Sr2CuBi2P2O11 (space group P-1, triclinic) by ML-r2SCAN → hole eff. mass 13.2 m0
Rb2SnTeS2(001) (space group C2/m, monoclinic), from the bulk band edges by ML-r²SCAN+rVV10 → ionization potential (IP) 4.87 eV
Al2Cd4Ir3Rh5 (space group P-4, tetragonal) by ML-r2SCAN → incompressibility 190 GPa
Al2O3 with a Cr3Ta metal gate by ML-r2SCAN (remark: a learned potential made the glass) → unrelaxed W_sep 2.71 J m-2
Co(0001) on MoSi-ended Mo3Si(001) (A15 structure) by ML-r²SCAN+rVV10 (remark: this method failed a lab check) → work of separation 4.10 J m-2
Au3La on amorphous ZrO2 by ML-r2SCAN (remark: a learned potential made the glass) → unrelaxed W_sep 2.17 J m-2
FeAlB2P4O16 (space group I-4, tetragonal) by ML-r²SCAN+U → predicted energy gap 3.28 eV
Mn3(PO4)2 (space group P21/c), (010) surface, from the bulk band edges by ML-HSE06 → ionization potential (IP) 7.19 eV